1. CaLuClO6 (P-31c): ML-r2SCAN valence-band hole effective mass within the ab plane 6 mₑ
2. Cs₅InPb₈ (R-3m, rhombohedral): ML-r2SCAN+rVV10 valence-band hole effective mass within the ab plane 0.4 mₑ
3. BaAg₅F₈ (I-4, tetragonal): ML-r2SCAN valence-band hole effective mass within the ab plane 6 mₑ
4. CaYIO₆ (P-31c, trigonal): ML-r2SCAN valence-band hole effective mass within the ab plane 6 mₑ
5. MnIn2MoO6 (R3): ML-r2SCAN+U valence-band hole effective mass within the ab plane 3.1 mₑ
6. KNaAgAsS₄ (R-3m, rhombohedral): ML-r2SCAN valence-band hole effective mass within the ab plane 1.1 mₑ
7. La₄Re₂Bi₃O₁₇ (R3, rhombohedral): ML-r2SCAN valence-band hole effective mass within the ab plane 10 mₑ
8. Cs₂MgI₄ (I4/mmm, tetragonal): ML-r2SCAN+rVV10 valence-band hole effective mass within the ab plane 1.5 mₑ
9. NaBeCdGeP₃ (I-42d, tetragonal): ML-r2SCAN valence-band hole effective mass within the ab plane 0.5 mₑ
10. AgCd2GaSe4 (I-42m): ML-r2SCAN valence-band hole effective mass within the ab plane 0.9 mₑ
11. Rb₂UF₈ (I4/mmm, tetragonal): ML-r2SCAN valence-band hole effective mass within the ab plane 12 mₑ
12. AgGa₃P₂Te₂ (P-4m2, tetragonal): ML-r2SCAN+rVV10 valence-band hole effective mass within the ab plane 0.4 mₑ
13. Ce₄ReO₁₀ (R-3m, rhombohedral): ML-r2SCAN+U valence-band hole effective mass within the ab plane 4 mₑ
14. KMgI₃ (P6₃/mmc, hexagonal): ML-r2SCAN+rVV10 valence-band hole effective mass within the ab plane 1.0 mₑ
15. MgInGaSe₄ (I-4, tetragonal): ML-r2SCAN+rVV10 valence-band hole effective mass within the ab plane 1.1 mₑ
16. CsRb₂Br₃ (P-3m1, trigonal): ML-r2SCAN+rVV10 valence-band hole effective mass within the ab plane 4 mₑ
17. SrInI₂ (R3m, rhombohedral): ML-r2SCAN+rVV10 valence-band hole effective mass within the ab plane 1.4 mₑ
18. CsBe₂AlF₈ (R-3m, rhombohedral): ML-r2SCAN valence-band hole effective mass within the ab plane 13 mₑ
19. Cs₆ZnSe₄ (P6₃mc, hexagonal): ML-r2SCAN+rVV10 valence-band hole effective mass within the ab plane 6 mₑ
20. Tl2YGaCl6 (R-3): ML-r2SCAN+rVV10 valence-band hole effective mass within the ab plane 1.4 mₑ
21. Ba3(BO3)2 (R-3c): ML-r2SCAN valence-band hole effective mass within the ab plane 2.6 mₑ
22. Cs₂Rb₈PbBr₅Cl₆ (I4/mmm, tetragonal): ML-r2SCAN+rVV10 valence-band hole effective mass within the ab plane 2.8 mₑ
23. BaInAlSe₄ (I-4, tetragonal): ML-r2SCAN+rVV10 valence-band hole effective mass within the ab plane 1.7 mₑ
24. Rb₈YPu₆CrS₁₆ (I4/m, tetragonal): ML-r2SCAN+rVV10 valence-band hole effective mass within the ab plane 22 mₑ
25. Na6TaVS8 (P-4m2): ML-r2SCAN+rVV10 valence-band hole effective mass within the ab plane 2.3 mₑ
26. KMgSbS₄ (I4/mcm, tetragonal): ML-r2SCAN+rVV10 valence-band hole effective mass within the ab plane 2.2 mₑ
27. FrPb (I4₁/acd, tetragonal): ML-r2SCAN valence-band hole effective mass within the ab plane 0.5 mₑ
28. RbCsBe₂Sb₂ (P-3m1, trigonal): ML-r2SCAN+rVV10 valence-band hole effective mass within the ab plane 0.30 mₑ
29. Gd₂O₂(SeO₄) (I4₁/acd, tetragonal): ML-r2SCAN valence-band hole effective mass within the ab plane 2.1 mₑ
30. CaNbF₆ (I4/mmm, tetragonal): ML-r2SCAN+U valence-band hole effective mass within the ab plane 13 mₑ
31. KMgMoCl6 (P-31c): ML-r2SCAN+U+rVV10 valence-band hole effective mass within the ab plane 8 mₑ
32. Cs₆MgS₄ (P6₃mc, hexagonal): ML-r2SCAN+rVV10 valence-band hole effective mass within the ab plane 5 mₑ